Surrogate-model predictions

| crystal | symmetry | case | method | result |
|---|---|---|---|---|
| orthorhombic Si2N2O | - | diffusing He interstitials in the -2 charge state | ML-predicted HSE06 | migration energy 1.24 eV |
| CdTe | F-43m | Cr migration by the interstitial mechanism, zinc-blende, charge 0 | estimated HSE06 | kinetic barrier to long-range diffusion 0.51 eV |
| fluorite CaF2 | - | Pd interstitial with charge 0 | surrogate r2SCAN | migration energy 0.82 eV |
| tetragonal ZrO2 | - | +5 state of Sb in interstitial configuration | ML-r2SCAN | migration energy 2.91 eV |
| C | Fd-3m | Al_C–V_C complex [-1], diamond-cubic | ML-predicted r2SCAN | migration barrier 8.08 eV |
| Au | Fm-3m | niobium hopping via vacancies, fcc, on Au's site, paired with a vacancy of Au | ML-predicted r2SCAN | hopping barrier for long-range diffusion 0.92 eV |
| rhombohedral LaAlO3 | - | Sn_i with charge 0 | estimated r2SCAN | activation energy for migration 0.95 eV |
| SiC | - | Re_C–V_C complex, q = -1, 4H | ML-estimated r2SCAN | kinetic barrier to long-range diffusion 4.3 eV |
| GaP | F-43m | Br migration by the interstitial mechanism, zinc-blende, charge +1 | ML-r2SCAN | migration enthalpy 1.22 eV |
| SrTiO3 | - | interstitial Bi atom [+5], tetragonal | ML-estimated HSE06 | energy barrier for diffusion (excluding formation) 2.27 eV |
| Ge | Fd-3m | vacancy-mediated Mo diffusion, diamond-cubic, on Ge's site, paired with a vacancy of Ge, charge +2 | estimated HSE06 | diffusion barrier 1.53 eV |
| MgO | Fm-3m | interstitial Cd [0], rock-salt | ML-predicted r2SCAN | diffusion barrier 0.84 eV |